Estimates, from a fitted model

For each compound: ML-estimated incompressibility [gigapascals]; ML-estimated Debye temperature [K]; ML-estimated polycrystalline Young's modulus [GPa]; ML-estimated thermal conductivity k [W/(cm K)]; ML-estimated mean atomic volume [Å^3]
In8Ge3: 48 150 34.2 0.249 25
LiAg3Y2O6: 110 319 95 0.0322 14.2
SnPd4Lu: 140 235 126 0.136 17.0
InZrHfC: 140 383 214 0.331 17.6
LaPtGe3: 110 278 125 0.223 20
Al0.9Fe0.1O2H: 130 799 223 0.077 7.9
PbAl4C4: 140 507 209 0.090 12.9
Zr0.57Mo0.43: 140 295 127 0.152 19.5
Tl1.63Cd0.37Mg2O7: 140 386 132 0.0370 12.1
Ba0.99Fe0.01O: 76 280 92 0.0189 21
WCaEu2O6: 120 386 154 0.0244 13.7
O3N8: 7.6 202 11.6 0.0284 13.6
SrEu2Ga2O7: 140 425 173 0.0389 12.9
Ni0.95Pd0.05: 190 445 211 1.48 11.1
Hf0.1Ti0.9: 100 342 120 0.163 18.1
CrAlSb3: 67 244 79 0.0359 23